Machine-learning estimates, not calculations

## TaRu(101) (P4/mmm) deposited on ScPd$_3$(110) (Pm$\bar{3}$m)
estimated r2SCAN+rVV10 results
work of separation per unit area: 4.01 J/m^2